Surrogate-model predictions

According to estimated r2SCAN+rVV10, CuAl(001) on a lithium iodide (100) substrate (remark: this method failed a lab check: work of separation) has an ideal work of separation (W_sep) of 0.6 J/m².